Values estimated by a neural network for real and hypothetical materials (not simulated directly)

Task: estimate the ML-r2SCAN with HSE06 band edges result for a nitrogen vacancy in hexagonal BeCN₂ in P6₃/mmc, hexagonal (at the allowed chemical potentials that minimize its formation energy) (remark: further charges may be stable).
Answer: ΔH_f (E_F = E_VBM + E_g/2) 1.90 eV

Task: estimate the ML-HSE06 with spin-orbit coupling where it matters, over all directions result for monoclinic Ag₂SiTe₃ in Cc, monoclinic.
Answer: average electron effective mass 0.152 m0

Task: estimate the ML-r2SCAN+rVV10 result for Mo(110)/spinel-type MgGa₂O₄(001) (remark: this method failed a lab check).
Answer: ideal work of separation (W_sep) 1.35 J m-2

Q: What does ML-r2SCAN+rVV10 with HSE06 band edges give for cubic BaS(100) on top of cubic InP(110)?
A: The valence-band offset (BaS minus InP) is -0.95 eV.

Task: estimate the ML-r2SCAN+rVV10 result for rhombohedral Zr₄AlTe₈ in R3̄m, rhombohedral.
Answer: formation energy per atom -0.93 eV atom⁻¹

Task: estimate the ML-r2SCAN+rVV10 result for monoclinic ZnNaLiS₂ in C2/c, monoclinic.
Answer: average electron effective mass 0.29 m0

Task: estimate the ML-DFT-r2SCAN result for monoclinic OsCa₂IO₆ in C2/m, monoclinic.
Answer: hole effective mass 2.23 m0

Q: What does ML-DFT-HSE06 give for triclinic SnCu₂CaAsTe₄ in P1, triclinic?
A: The estimated band gap is 0.00 eV.

Q: What does ML-r2SCAN+rVV10 give for monoclinic Co₂Zn₃Be₃Si₈N₁₆ in Pc, monoclinic?
A: The estimated band gap is 1.95 eV.

Q: What does ML-DFT-r2SCAN give for the (010) face of orthorhombic CoMn₅ in Cmmm, orthorhombic?
A: The E_vac − E_F is 4.15 eV.

Task: estimate the ML-r2SCAN+rVV10 result for amorphous Zr94B6 oxynitride with 20% N (remark: a learned potential made the glass).
Answer: formation energy relative to the pure elements -3.17 eV atom⁻¹

Q: What does ML-DFT-r2SCAN give for cubic RbBa₂TaGe₈Pt₇ in F4̄3m, cubic?
A: The shear modulus is 33.0 GPa.

Task: estimate the ML-r2SCAN with HSE06 band edges result for the CuTe–β-Ga₂O₃(001) interface (remark: this method failed a lab check).
Answer: Φ_Bn 1.01 eV

Q: What does ML-r2SCAN+rVV10 give for monoclinic SnCu₂MnSc₆Po₂Se₁₁ in P2₁, monoclinic (remark: without LO-TO splitting)?
A: The maximum zone-center phonon frequency (no LO-TO splitting) is 269 cm^-1.

Task: estimate the ML-DFT-HSE06 result for Ni on Ga's site in Ga3AlP4 in P-43m (remark: further charges may be stable).
Answer: (0/-) CTL above the VBM 0.44 eV

Q: What does ML-r2SCAN+rVV10 with HSE06 band edges give for Nb on Mo's site in Cu2MoS4 in P-42m (remark: further charges may be stable)?
A: The (0/-) CTL above the VBM is 0.56 eV.